formula, symmetry, method, remark, ω_max(Γ) [cm^-1]
K₃BSe₃, "C2/c, no. 15", ML-r²SCAN+rVV10, without LO-TO splitting, 711
TlCuPSe₃, "P2₁/c, no. 14", ML-r²SCAN+rVV10, without LO-TO splitting, 472
tetragonal ErOCl, -, ML-r2SCAN, without LO-TO splitting, 544
ordered Bi₂Mo₀.₇₅W₂.₂₅O₁₂, "P2₁, no. 4", ML-r²SCAN+rVV10, without LO-TO splitting, 1027
Ba₃MgIr₂Sc₉, "P6₃/mmc, no. 194", ML-r2SCAN, without LO-TO splitting, 263
Li₄Ga₃Zn₃O₁₂Br, "P4̄3n, no. 218", ML-r2SCAN, without LO-TO splitting, 809
Ca₂Cu₃Br₄Cl₆, "P1̄, no. 2", ML-r2SCAN, without LO-TO splitting, 311
CsCuSe₂, "Pmmm, no. 47", ML-r2SCAN, without LO-TO splitting, 260